{"formula": "Cs4 In4 O15 Si4(001) surface", "sg": "P1", "xc": "ML-DFT-r2SCAN", "ionization energy [eV]": 4.15}